Task: estimate the ML-r²SCAN result for Sr3Ga2Si3 (Cmcm).
Answer: reflectance at a wavelength of 550 nm 41 %

Task: estimate the ML-r²SCAN result for LaAu$_4$SiIn (I$\bar{4}$m2).
Answer: reflectance at a wavelength of 550 nm 59 %